Estimates from a network trained on simulations (not first-principles results).

Calculations on arsenic on the silicon site in SiAs$_{2}$Se$_{5}$ [P$\bar{1}$, #2] (in the growth environment that most promotes this defect) with ML-r2SCAN+rVV10 with HSE06 band edges (remark: further charges may be stable) yield a formation energy (E$_{F}$ = E$_{g}$/2) of 0.7 eV. Calculations on vanadium on the lanthanum site in LaCuW$_{2}$O$_{8}$ [P$\bar{1}$, #2] (in the growth environment that most promotes this defect) with ML-r2SCAN with HSE06 band edges (remark: further charges may be stable) yield a formation energy (E$_{F}$ = E$_{g}$/2) of 2.0 eV. With ML-r2SCAN with HSE06 band edges, we obtain for interstitial H in Sr3Ga3SbSi2O14 [P321] (in the growth that favours it most) (remark: further charges may be stable) a formation energy (E$_{F}$ = E$_{g}$/2) of 0.5 eV. Calculations on a vacancy on the lithium sublattice in Li$_{2}$BeO$_{2}$ [Ibam, #72] (in the growth environment that most promotes this defect) with ML-r2SCAN with HSE06 band edges (remark: further charges may be stable) yield a formation energy (E$_{F}$ = E$_{g}$/2) of -0.8 eV. Calculations on a vacancy on the oxygen sublattice in Rh$_{2}$Si$_{2}$O$_{7}$ [C2/m, #12] (in the growth environment that most promotes this defect) with ML-r2SCAN with HSE06 band edges (remark: further charges may be stable) yield a formation energy (E$_{F}$ = E$_{g}$/2) of 2.0 eV. With an ML model of the study of a defect (r2SCAN, against HSE06's band edges), we obtain for a hydrogen interstitial in SnW$_{2}$O$_{8}$ [P2$_{1}$3, #198] (remark: further charges may be stable) a mid-gap defect formation energy in the most favourable chemical-potential limit of 0.0 eV. Calculations on Co on Y's site in Y4SeS5 [C2/m] (in the growth that favours it most) with ML-r2SCAN with HSE06 band edges (remark: further charges may be stable) yield a formation energy (E$_{F}$ = E$_{g}$/2) of 1.9 eV. With ML-r2SCAN+rVV10 with HSE06 band edges, we obtain for the magnesium self-interstitial in ordered Mg$_{0.5}$Hg$_{0.5}$Se [Cm, #8] (in the growth environment that most promotes this defect) (remark: further charges may be stable) a formation energy (E$_{F}$ = E$_{g}$/2) of 0.8 eV. Calculations on sulfur on the thulium site in ordered Tm$_{2}$Se$_{1.5}$S$_{1.5}$ [Pmc2$_{1}$, #26] (in the growth environment that most promotes this defect) with ML-r2SCAN+rVV10 with HSE06 band edges (remark: further charges may be stable) yield a formation energy (E$_{F}$ = E$_{g}$/2) of 2.3 eV. With ML-r2SCAN with HSE06 band edges, we obtain for the lanthanum self-interstitial in LiLaTe$_{2}$ [R$\bar{3}$m, #166] (in the growth environment that most promotes this defect) (remark: further charges may be stable) a formation energy (E$_{F}$ = E$_{g}$/2) of 0.5 eV. Calculations on La on Ca's site in SrCaO2 [I41/amd] (in the growth that favours it most) with ML-r2SCAN with HSE06 band edges (remark: further charges may be stable) yield a formation energy (E$_{F}$ = E$_{g}$/2) of -1.6 eV. With an ML model of the study of a defect (r2SCAN, against HSE06's band edges), we obtain for oxygen on the carbon site in Al$_{4}$SiCN$_{4}$ [R3m, #160] (remark: further charges may be stable) a mid-gap defect formation energy in the most favourable chemical-potential limit of 1.1 eV.